{"compound": "AgNa5O4", "space_group": "No. 188", "method": "ML-r2SCAN and HSE06", "static dielectric constant κ": 6.8}
{"compound": "GaSiWCO8", "space_group": "No. 8", "method": "ML-r2SCAN+U and HSE06", "static dielectric constant κ": 7.7}
{"compound": "Ta2Zr2Ca12BaO22", "space_group": "No. 2", "method": "ML-r2SCAN", "static dielectric constant κ": 21.2}
{"compound": "BiAg2LaSr6O12", "space_group": "No. 81", "method": "ML-r2SCAN", "static dielectric constant κ": 17.1}